Surrogate-model predictions

tetragonal La2BiO2(103) on cubic CuI(110) / ML-r2SCAN+rVV10 (remark: this method failed a lab check: work of separation) / work of separation 0.57 J/m²
Pm-3m TiIr3(110) on R-3m Ba3V2O8(01-15) / ML-r2SCAN+rVV10 (remark: this method failed a lab check: work of separation) / work of separation 1.45 J/m²
Fm-3m PtIn2(111) on Cmcm ZrSi(010) / ML-r2SCAN+rVV10 / work of separation 1.59 J/m²
Pnnm CuSe2(010) on Pbca HfO2(011) / ML-r2SCAN+rVV10 (remark: this method failed a lab check: work of separation) / work of separation 0.61 J/m²
P6222 TaGe2(10-10) on I4/mmm NbGa3(101) / ML-r2SCAN+rVV10 / work of separation 3 J/m²
cubic Pt(110) on cubic RuS2(100) / ML-r2SCAN+rVV10 (remark: this method failed a lab check: work of separation) / work of separation 2.54 J/m²
cubic TbHg(111) on orthorhombic Nb2C(100) / ML-r2SCAN+rVV10 / work of separation 3.41 J/m²
P4/mcc TaTe4(100) on C2 Ni5Ge3(100) / ML-r2SCAN+rVV10 / work of separation 1.72 J/m²
cubic AcH2(111) on cubic LiI(100) / ML-r2SCAN+rVV10 (remark: this method failed a lab check: work of separation) / work of separation 0.46 J/m²
tetragonal Pa(101) on orthorhombic Cu2SnTe3(101) / ML-r2SCAN+rVV10 / work of separation 2.49 J/m²
cubic HfN(100) on orthorhombic WP2(010) / ML-r2SCAN+rVV10 / work of separation 2.06 J/m²
orthorhombic LaRh(010) on cubic NbC(100) / ML-r2SCAN+rVV10 / work of separation 1.67 J/m²
orthorhombic Ta3S2(010) on cubic TbHg(100) / ML-r2SCAN+rVV10 / work of separation 2.33 J/m²
trigonal PdTe2(0001) on orthorhombic Ru5Si3(010) / ML-r2SCAN+rVV10 / work of separation 1.86 J/m²
tetragonal AgAlTe2(110) on hexagonal CdSe(11-20) / ML-r2SCAN+rVV10 / work of separation 0.28 J/m²
tetragonal La2BiO2(103) on cubic LaCd(100) / ML-r2SCAN+rVV10 / work of separation 1.52 J/m²
I4/mmm TiGa3(112) on Fd-3m MgSc2S4(100) / ML-r2SCAN+rVV10 (remark: this method failed a lab check: work of separation) / work of separation 1.16 J/m²
orthorhombic HfSi2(021) on hexagonal Zr5Si3(10-10) / ML-r2SCAN+rVV10 / work of separation 3.38 J/m²
cubic Pt(111) on cubic ThSe(100) / ML-r2SCAN+rVV10 / work of separation 3.83 J/m²
P63/mmc InSe(0001) on Pna21 BeSiN2(010) / ML-r2SCAN+rVV10 / work of separation 0.35 J/m²
P63/mmc BN(0001) on F-43m CdTe(111)A / ML-r2SCAN+rVV10 / work of separation 0.3 J/m²
cubic LaBi(100) on hexagonal CdS(10-10) / ML-r2SCAN+rVV10 (remark: this method failed a lab check: work of separation) / work of separation 0.79 J/m²
orthorhombic Ti3B4(001) on hexagonal Ba4Ta2O9(10-12) / ML-r2SCAN+rVV10 (remark: this method failed a lab check: work of separation) / work of separation 1.11 J/m²
P213 RuGe(100) on P4/nmm CaHBr(001) / ML-r2SCAN+rVV10 / work of separation 0.33 J/m²
Pt(111) on C(001) (diamond structure) / ML-r2SCAN+rVV10 (remark: this method failed its lab check) / work of separation 4.13 J/m²
cubic CdSe(110) on cubic ZrO2(110) / ML-r2SCAN+rVV10 / work of separation 0.75 J/m²
hexagonal Nb2GaC(0001) on cubic PbTe(111) / ML-r2SCAN+rVV10 (remark: this method failed a lab check: work of separation) / work of separation 2.6 J/m²
rhombohedral LaCuO3(10-14) on cubic ZnTe(110) / ML-r2SCAN+rVV10 (remark: this method failed a lab check: work of separation) / work of separation 0.8 J/m²
Cc Ga2Se3(010) on Pnnm PtO2(010) / ML-r2SCAN+rVV10 / work of separation 1.27 J/m²
cubic ScRh3(100) on rhombohedral CaCN2(01-12) / ML-r2SCAN+rVV10 (remark: this method failed a lab check: work of separation) / work of separation 1.21 J/m²
C2/m Ni3Sn4(001) on R-3m NaYS2(10-14) / ML-r2SCAN+rVV10 (remark: this method failed a lab check: work of separation) / work of separation 0.73 J/m²
Fd-3m TiW(100) [bcc (100)] on Pm-3m FeNi3(110) / ML-r2SCAN+rVV10 / work of separation 4.74 J/m²